ML estimates for possibly hypothetical materials (not calculations)

Task: estimate the ML-r²SCAN+rVV10 with HSE06 band edges result for Au(111) bonded to KBr(110).
Answer: Schottky barrier height for electrons 3.06 eV

Task: estimate the ML-r²SCAN+rVV10 result for a film of Pm-3m TiIr3(100) on P21/c CaTiSiO5(100) (remark: this method failed a lab check).
Answer: W_sep 1.62 J m⁻²

Task: estimate the ML-DFT (r2SCAN) result for Sc2Rh4MnMgB2 [P4/mbm, tetragonal].
Answer: shear elastic modulus 89 GPa

Task: estimate the ML-r²SCAN+rVV10 result for a dilute solid solution of phosphorus in antimony [R-3m, rhombohedral].
Answer: impurity solution energy relative to its pure element 0.44 eV

Task: estimate the ML-r²SCAN+rVV10 result for Sb16As18Se66 glass (remark: a learned potential made the glass).
Answer: Young's modulus 16.5 GPa

Task: estimate the ML-r²SCANh result for Cu2InCSe4 [I-4, tetragonal] (remark: without LO-TO splitting).
Answer: highest optical phonon frequency at Γ 771 cm⁻¹

Task: estimate the ML-r²SCAN with hybrid band edges result for a-Tb2O3 deposited on 1L-MoTe2 (remark: a learned potential made the glass; this method failed a lab check; 4f levels left out).
Answer: CBO (insulator minus the semiconductor) 2.65 eV

Task: estimate the ML-DFT (r2SCAN) result for the (110) face of RbTlCdSe3 [C2, monoclinic].
Answer: VBM depth below vacuum 4.97 eV